Values estimated by a neural network for possibly hypothetical materials (not calculations):

formula  symmetry  theory  remark  result
TlClBr2  #166  ML-r2SCAN+rVV10  -  effective mass of electrons 0.49 m_e
Ta14Be3Nb10Co2  #65  ML-r²SCAN  -  bulk resistivity at room temperature 45.3 uOhm cm
CuZn (110)–PbWO4 (101) interface  -  ML-r2SCAN+rVV10 with HSE06 band edges  -  electron Schottky barrier 1.96 eV
bilayer of MgAsTe3  -  ML-r2SCAN+rVV10  this method failed a lab check  work of separation 0.279 J/m²